# Values estimated by a neural network for real and hypothetical materials (not calculations)

formula	space group	functional	bulk modulus [GPa]
Co8O21	P-1, #2	ML-r²SCAN	97
BePd6Cu	Fm-3m, #225	ML-r²SCAN	179